# Values estimated by a neural network for known or invented materials (not calculations)

Calculations on a W substitutional on Ta (W_{Ta}) in ScTa7Tl21CuS30 [P2_1, #4] with ML-r2SCAN+rVV10 with HSE06 band edges (remark: further charges may be stable) yield a (0/1−) level relative to the valence band maximum of 1.94 eV.

Calculations on LiTaTe4S [Im-3m, #229] with ML-r2SCAN, from the Fermi surface yield a mean free-carrier plasma frequency ωpl of 3.99 eV.

With ML-r2SCAN+U, we obtain for Fe and O on each other's sites in iron monoxide (FeO) [P6_3mc, #186] (charge: 0) a formation energy of a close antisite pair of 9.12 eV.

With ML-r²SCAN, we obtain for Mg5RhCu4 [P4/mmm, #123] a B0 of 84 GPa.

With ML-r2SCAN+rVV10, we obtain for BaCa5P4 [I4/m, #87] a modulus of rigidity (G) of 20.6 GPa.

With ML-r²SCAN, we obtain for a-Zr0.7La0.17Y0.13O1.85 (remark: a learned potential made the glass) a static relative permittivity of 23.5.

With ML-r2SCAN+rVV10, we obtain for C12H8Br2Te [Pc, #7] a mh* of 4.3 m_0.

Calculations on Ba2Ta2O7 [Immm] with ML-r2SCAN+rVV10 yield an estimated VBM–CBM gap of 2.96 eV.